Q: What does an ML model of a calculation of effective masses (r2SCAN on HSE06's structure, without spin-orbit coupling) give for Mg2GaTaN4 [Pmn21]?
A: The average hole effective mass is 1.97 m_e.

Task: estimate the ML-r2SCAN+rVV10 result for caesium antimony chloride [P-3m1, #164].
Answer: effective hole mass 0.94 m_e

Task: estimate the ML-r2SCAN+rVV10 result for ErMo(CN)8·4H2O [P4/nmm, #129].
Answer: effective hole mass 17.5 m_e

Q: What does ML-r2SCAN meta-GGA give for GdGa(BO3)2 [R-3, #148]?
A: The effective hole mass is 2.40 m_e.

Task: estimate the ML-r2SCAN meta-GGA result for La4Si2PO8Cl [P21/m, #11].
Answer: effective hole mass 2.28 m_e

Q: What does ML-r2SCAN+rVV10 give for K2AgTaTe4 [Fddd]?
A: The effective hole mass is 0.88 m_e.

Q: What does ML-r2SCAN meta-GGA give for NaLiTc2O8 [P-3m1, #164]?
A: The effective hole mass is 3.9 m_e.

Task: estimate the ML-r2SCAN+U result for CuMg14CoO16 [Pmmm].
Answer: effective hole mass 3.6 m_e